These calculated values have been blurred a little, so none is exact

{"formula": "monoclinic ZrO2", "sg": "P21/c", "case": "La_Zr-La_Zr complex", "xc": "approximate HSE06", "remark": "the host may rearrange around La_Zr–La_Zr(+2); the host may rearrange around La_Zr–La_Zr(0)", "+2/0 thermodynamic level (from VBM) [eV]": 0.29}
{"formula": "HfZrO4", "sg": "Pc", "case": "Al_Zr-W_Hf pair, an ordered alloy", "xc": "approximate HSE06", "E(+1/0) − E_VBM [eV]": 3.29}
{"formula": "β-Ga2O3", "case": "Ca_Ga-V_O complex", "xc": "approximate HSE06", "(+2/+1) level measured from the valence band maximum [eV]": 0.34}
{"formula": "silicon", "case": "nearest-neighbour configuration of the Se_Si substitutional defect and substitutional Pt on the Si site", "xc": "approximate HSE06", "(+2/+1) level measured from the valence band maximum [eV]": 0.54}